Machine-learning estimates, not calculations

2H-tungsten(IV) sulfide, F at the S position next to O at the S position
functional: ML-HSE06
remark: shallow levels aren't counted
(+1/0) defect level above the top of the valence band: 0.68 eV